Machine-learning estimates, not calculations

| Compound | Method | Remark | Work of separation [J/m²] |
|---|---|---|---|
| I-42d CdSnAs2(110) on R-3m Bi2Se3(0001) | ML-estimated r²SCAN+rVV10 | - | 0.24 |
| F-43m CuI(110) on Fd-3m Si(100) | ML-estimated r²SCAN+rVV10 | - | 0.75 |
| hexagonal Mg(10-10) on antifluorite K2S(111) | ML-estimated r²SCAN+rVV10 | this method failed a lab check: work of separation | 0.39 |
| tetragonal Ta5Si3(110) on face-centered cubic Ni(110) | ML-estimated r²SCAN+rVV10 | - | 5.23 |
| Pt(001) on TiO2(110) (rutile structure) | ML-estimated r²SCAN+rVV10 | this method failed a lab check: a work of adhesion's change between two substrates | 1.12 |
| C2 Ni5Ge3(100) on P-3m1 Co2AlSi2(11-20) | ML-estimated r²SCAN+rVV10 | - | 3.27 |
| tetragonal LaOBr(001) on trigonal SrZn2As2(10-11) | ML-estimated r²SCAN+rVV10 | - | 0.32 |
| cubic HoTl(110) on orthorhombic perovskite NaMgF3(010) | ML-estimated r²SCAN+rVV10 | this method failed a lab check: work of separation | 0.9 |
| tetragonal CuMnAs(001) on WC-type ZrTe(10-10) | ML-estimated r²SCAN+rVV10 | - | 1.5 |
| cubic YbHg(110) on perovskite YCrO3(110) | ML-estimated r²SCAN+rVV10 | this method failed a lab check: work of separation | 1.96 |
| hexagonal WC(10-11) on orthorhombic InBr(110) | ML-estimated r²SCAN+rVV10 | this method failed a lab check: work of separation | 1.29 |
| Re(0001)/CdF2(111) interface | ML-estimated r²SCAN+rVV10 | this method failed a lab check: a work of adhesion's change between two substrates | 1.12 |
| C2/c Cu6Sn5(001) on P6/mmm YCo5(11-21) | ML-estimated r²SCAN+rVV10 | - | 3.1 |
| Cu(001)/Pd2Si(10−11) interface | ML-estimated r²SCAN+rVV10 | this method has passed no lab check, and failed one on pairs that react | 2.73 |
| trigonal Se(10-10) on rhombohedral AlF3(10-11) | ML-estimated r²SCAN+rVV10 | - | 0.2 |
| tetragonal Y2BiO2(101) on marcasite-type CuSe2(010) | ML-estimated r²SCAN+rVV10 | - | 1.32 |
| cubic MgAu(100) on orthorhombic Ba5Sb4(100) | ML-estimated r²SCAN+rVV10 | this method failed a lab check: work of separation | 1.54 |
| body-centered tetragonal In(001) on orthorhombic Nb5B6(010) | ML-estimated r²SCAN+rVV10 | - | 3.44 |
| trigonal Co2AlSi2(0001) on tetragonal BaTiO3(100) | ML-estimated r²SCAN+rVV10 | this method failed a lab check: work of separation | 1.3 |
| fcc Rh(110) on MAX-phase Ti2GaN(10-10) | ML-estimated r²SCAN+rVV10 | - | 3.07 |
| SiC(110) (F-43m) on B1 NaI(110) | ML-estimated r²SCAN+rVV10 | - | 0.7 |
| Pm-3n Nb3Pt(100) on Fd-3m LuIr2(100) | ML-estimated r²SCAN+rVV10 | - | 5.34 |
| hexagonal CrSb(0001) on cubic Nb3Ge(111) | ML-estimated r²SCAN+rVV10 | - | 3.1 |
| α-W(110) on β-MoTe2(001) | ML-estimated r²SCAN+rVV10 | - | 1.64 |
| Re(0001)/YVO4(110) interface | ML-estimated r²SCAN+rVV10 | this method failed a lab check: a work of adhesion's change between two substrates | 1.14 |
| Pnma CoB(001) on Fddd Ag2SO4(001) | ML-estimated r²SCAN+rVV10 | this method failed a lab check: work of separation | 1.97 |
| CsCl-type PrHg(111) on cubic SrTiO3(100) | ML-estimated r²SCAN+rVV10 | this method failed a lab check: work of separation | 1.87 |
| orthorhombic PtSi(011) on hexagonal TaS2(0001) | ML-estimated r²SCAN+rVV10 | - | 1.4 |
| I4/mmm SrGa4(101) on I4/mcm CoSn2(100) | ML-estimated r²SCAN+rVV10 | - | 1.55 |
| Pb(111) on CaTiO3(001) (orthorhombic perovskite structure) | ML-estimated r²SCAN+rVV10 | this method failed a lab check: a work of adhesion's change between two substrates | 0.41 |
| hexagonal Mg(0001) on tetragonal ZnGeAs2(100) | ML-estimated r²SCAN+rVV10 | this method failed a lab check: work of separation | 1.08 |
| hexagonal Cd(0001) on orthorhombic YAlO3(110) | ML-estimated r²SCAN+rVV10 | this method failed a lab check: work of separation | 0.68 |